{"formula": "CuMgPdO4", "sg": "Imma", "xc": "ML-PBEsol+U", "frequency of the highest polar LO mode [1/cm]": 667}